# ML estimates for materials that may not exist

[ML-hybrid DFT (HSE06)] RbCuTe3 [P-1]: ε_inf = 10.7